Properties predicted by machine learning.

With ML-r2SCAN shifted to the HSE06 gap, we obtain for Ag4ZrSe4 [I41/amd] a predicted onset above band gap of 0.507 eV. Calculations on B6ScY2 [Pbam] with ML-r2SCAN meta-GGA yield an interband ε2 (0.75 eV) of 21.2. With ML-r2SCAN meta-GGA, we obtain for Cu2Mg4MoSr8 [P1] a spin polarisation of current of -6 %. Calculations on the FeGe2Tb (001) surface [Immm] with ML-r2SCAN meta-GGA yield a tensile surface stress averaged over directions of 0.64 N/m. Calculations on FeIrTe4 [P4/mmm] with ML-r2SCAN meta-GGA yield a spin polarisation of current of 33 %. With ML-r2SCAN meta-GGA, we obtain for Pd4RhV2 [C2/m] a lead of parallel spins over the best other order of -39 meV per magnetic atom. Calculations on cubic Al (111) grown on cubic RuAl (100) with ML-r2SCAN+rVV10 yield a contact potential of -0.33 eV. Calculations on Ti4H8S10O2 [P-1] with ML-r2SCAN+rVV10 shifted to the HSE06 gap yield a refractive index at 589 nm of 2.90. With ML-r2SCAN meta-GGA, we obtain for InN3SiSr [P21] a vibrational free energy (50 K) of 74.4 meV/atom. Calculations on Al2La3Ti9 [Immm] with ML-r2SCAN meta-GGA yield an absorption of a small sphere in water (400 to 700 nm) of 14.5 μm²/μm³. With ML-r2SCAN meta-GGA, we obtain for V15Cr12Cu4Ni4Au5 [P21/m] a reflectance (633 nm) of 56.0 %. With ML-r2SCAN meta-GGA, we obtain for ErMoN3 [P-6m2] a highest phonon frequency of 970 cm-1. Calculations on Ce2Rb2S5 [Cmce] with ML-HSE06 hybrid DFT yield a predicted least direct gap of 1.27 eV. Calculations on amorphous La76Hf22Ti2 oxide with ML-r2SCAN with HSE06's shift (remark: a learned potential made the glass; this method failed a lab check) yield a refractive index at 633 nm of 2.077. With ML-r2SCAN meta-GGA, we obtain for Ca2O7Sb2 [Cmc21] an electron polaron binding of 129 meV. Calculations on Pd (111) on top of Co2Si-type Ni2Si (100) with ML-r2SCAN+rVV10 yield a spacing of 1.64 Å.